Estimated by a model fitted to DFT

compound	functional	remark	work of interfacial separation [J m⁻²]
WP2 (021)/ThGe (100) stack	estimated r2SCAN+rVV10	-	1.81
Tc (10-10)/Ba2Nb5O9 (001) stack	estimated r2SCAN+rVV10	-	2.23
Dy (0001)/YH2 (111) stack	estimated r2SCAN+rVV10	-	1.99
Ho (0001)/PtS2 (0001) stack	estimated r2SCAN+rVV10	this method failed a lab check: work of separation	3.11